# ML estimates for real and hypothetical materials

Al (Im-3m), dilute Ni solute by ML-r2SCAN meta-GGA → heat of solution with respect to the pure elemental solute -1.0 eV
amorphous In48Zn29Ga23 oxide by ML-r2SCAN+rVV10 (remark: a learned potential made the glass) → elastic modulus 104 GPa